Surrogate-model predictions (not first-principles results)

ML-r²SCAN+rVV10 run on cubic LaMg (110)/ScIn3 (100) (Pm-3m) interface (remark: this method failed a lab check) finished: work of separation = 1.94 J/m²
ML-r²SCAN+rVV10 run on cubic InAs (110)/orthorhombic OsAs2 (010) interface (remark: this method failed a lab check) finished: work of separation = 1.27 J/m²
ML-r²SCAN+rVV10 run on cubic HgF2 (100)/cubic C (111) interface, lattice match 2 (remark: this method failed a lab check) finished: work of separation = 3.00 J/m²
ML-r²SCAN+rVV10 run on hexagonal C (0001)/cubic V (111) interface (remark: this method failed a lab check) finished: work of separation = 1.51 J/m²
ML-r²SCAN+rVV10 run on cubic SmRh (110)/tetragonal Bi2O2Te (103) interface (remark: this method failed a lab check) finished: work of separation = 2.09 J/m²
ML-r²SCAN+rVV10 run on cubic Li2Se (110)/orthorhombic GdAlO3 (100) interface (remark: this method failed a lab check) finished: work of separation = 1.27 J/m²
ML-r²SCAN+rVV10 run on cubic Al (110)/trigonal IrGe4 (0001) interface (remark: this method failed a lab check) finished: work of separation = 2.22 J/m²
ML-r²SCAN+rVV10 run on tetragonal ThOTe (001)/tetragonal SrHCl (001) interface (remark: this method failed a lab check) finished: work of separation = 0.31 J/m²
ML-r²SCAN+rVV10 run on Pm-3m ZrRh3(111) on Cc Cu2SiSe3(010) (remark: this method failed a lab check) finished: work of separation = 2.72 J/m²
ML-r²SCAN+rVV10 run on tetragonal In (110)/cubic LaZn (111) interface (remark: this method failed a lab check) finished: work of separation = 2.04 J/m²
ML-r²SCAN+rVV10 run on cubic ScSe (100)/tetragonal ZrO2 (100) interface, lattice match 2 (remark: this method failed a lab check) finished: work of separation = 1.22 J/m²
ML-r²SCAN+rVV10 run on orthorhombic Co2Si (001)/rhombohedral Ga2O3 (01-12) interface (remark: this method failed a lab check) finished: work of separation = 1.85 J/m²
ML-r²SCAN+rVV10 run on cubic ScPt (110)/cubic PbSe (100) interface (remark: this method failed a lab check) finished: work of separation = 1.33 J/m²
ML-r²SCAN+rVV10 run on monoclinic ScAl3N4 (010) [wurtzite (11-20)]/tetragonal K2PdCl4 (001) interface (remark: this method failed a lab check) finished: work of separation = 0.43 J/m²
ML-r²SCAN+rVV10 run on P63mc BeO(11-20) on Fm-3m HfO2(110), fit 3 (remark: this method failed a lab check) finished: work of separation = 1.55 J/m²
ML-r²SCAN+rVV10 run on rhombohedral MgPdF6 (01-12)/cubic LiF (100) interface (remark: this method failed a lab check) finished: work of separation = 0.29 J/m²
ML-r²SCAN+rVV10 run on cubic Rh (110)/cubic PbS (110) interface (remark: this method failed a lab check) finished: work of separation = 2.59 J/m²
ML-r²SCAN+rVV10 run on I4/mcm Ta2B(001) on Pca21 ZrO2(100) (remark: this method failed a lab check) finished: work of separation = 3.13 J/m²
ML-r²SCAN+rVV10 run on hexagonal LaZn5 (10-10)/tetragonal Na2HgO2 (110) interface (remark: this method failed a lab check) finished: work of separation = 2.06 J/m²
ML-r²SCAN+rVV10 run on I23 Bi12SiO20(110) on Pnma SnSe(100) (remark: this method failed a lab check) finished: work of separation = 0.45 J/m²
ML-r²SCAN+rVV10 run on Fm-3m Ca(100) on Fm-3m Rb2SnCl6(110), fit 2 (remark: this method failed a lab check) finished: work of separation = 2.74 J/m²
ML-r²SCAN+rVV10 run on tetragonal Ti5Si4 (001)/tetragonal MgF2 (100) interface (remark: this method failed a lab check) finished: work of separation = 0.94 J/m²
ML-r²SCAN+rVV10 run on orthorhombic LaRh (010)/cubic AlP (100) interface (remark: this method failed a lab check) finished: work of separation = 2.26 J/m²
ML-r²SCAN+rVV10 run on Cmcm FeAl6(111) on Im-3m K(110) (remark: this method failed a lab check) finished: work of separation = 0.89 J/m²
ML-r²SCAN+rVV10 run on hexagonal TaB2 (0001)/orthorhombic K2S3 (100) interface, lattice match 2 (remark: this method failed a lab check) finished: work of separation = 2.89 J/m²
ML-r²SCAN+rVV10 run on monoclinic BiSe2 (10-1)/tetragonal NbBO4 (100) interface (remark: this method failed a lab check) finished: work of separation = 0.55 J/m²
ML-r²SCAN+rVV10 run on cubic LaP (100)/tetragonal InGaSb2 (100) [zincblende (110)] interface (remark: this method failed a lab check) finished: work of separation = 0.65 J/m²
ML-r²SCAN+rVV10 run on cubic ZrN (100)/orthorhombic NdRhO3 (001) interface (remark: this method failed a lab check) finished: work of separation = 3.43 J/m²
ML-r²SCAN+rVV10 run on tetragonal Nd2O2Te (103)/rhombohedral CaPtF6 (01-12) interface (remark: this method failed a lab check) finished: work of separation = 0.99 J/m²
ML-r²SCAN+rVV10 run on orthorhombic GeSe (001)/cubic La2O3 (110) interface (remark: this method failed a lab check) finished: work of separation = 1.03 J/m²
ML-r²SCAN+rVV10 run on Pm-3m YZn(100) on C2/c Cu6Sn5(100) (remark: this method failed a lab check) finished: work of separation = 2.75 J/m²
ML-r²SCAN+rVV10 run on cubic Cu15Si4 (110)/tetragonal Ca4P2O (001) interface (remark: this method failed a lab check) finished: work of separation = 1.59 J/m²